Estimated by a model fitted to DFT

compound  method  remark  W$_{sep}$ [J m-2]
cubic YB$_{12}$(100)/hexagonal GaN(10$\bar{1}$0) interface  surrogate r2SCAN+rVV10  this method failed a lab check: work of separation  2.85
cubic SrTiO$_{3}$(100)/tetragonal ZnGa$_{2}$Se$_{4}$(001) interface  surrogate r2SCAN+rVV10  -  1.22
orthorhombic CsS(101)/hexagonal GaN(11$\bar{2}$0) interface  surrogate r2SCAN+rVV10  -  0.53
Fm-3m InTe(110) on P63/mmc V2GaC(0001)  surrogate r2SCAN+rVV10  -  2.64